Neural-network predictions for known or invented materials (not calculations):

aluminum in iridium at 450 K by ML-DFT-r2SCAN → free energy change per solute atom on segregation from the bulk to grain boundaries -0.27 eV
V in Al at 900 K by ML-DFT-r2SCAN → free energy change per solute atom on segregation from the bulk to grain boundaries -0.21 eV
hydrogen in aluminum at 500 K by ML-DFT-r2SCAN → free energy change per solute atom on segregation from the bulk to grain boundaries -0.20 eV
lanthanum in aluminum at 450 K by ML-DFT-r2SCAN → free energy change per solute atom on segregation from the bulk to grain boundaries -1.82 eV
Li in Cu at 400 K by ML-DFT-r2SCAN → free energy change per solute atom on segregation from the bulk to grain boundaries -0.28 eV
carbon in nickel at 900 K by ML-DFT-r2SCAN → free energy change per solute atom on segregation from the bulk to grain boundaries -0.79 eV
bromine in copper at 500 K by ML-DFT-r2SCAN → free energy change per solute atom on segregation from the bulk to grain boundaries -1.15 eV
Al in Mo at 800 K by ML-DFT-r2SCAN → free energy change per solute atom on segregation from the bulk to grain boundaries -0.23 eV
Be in an hcp Co matrix (T = 400 K) by ML-DFT-r2SCAN → free energy change per solute atom on segregation from the bulk to grain boundaries -0.30 eV
Be in an hcp Co matrix (T = 700 K) by ML-DFT-r2SCAN → free energy change per solute atom on segregation from the bulk to grain boundaries -0.28 eV
lanthanum in tungsten at 650 K by ML-DFT-r2SCAN → free energy change per solute atom on segregation from the bulk to grain boundaries -2.70 eV
bromine in aluminum at 750 K by ML-DFT-r2SCAN → free energy change per solute atom on segregation from the bulk to grain boundaries -1.61 eV